Machine-learning estimates, not calculations

Task: estimate the surrogate HSE06 result for Pt(i), q = 0 in ZrO2 in P42/nmc (tetragonal).
Answer: migration barrier 1.47 eV

Task: estimate the ML-r2SCAN result for diffusing Si interstitials with charge +4 in zinc-blende GaAs.
Answer: hopping barrier for long-range diffusion 1.66 eV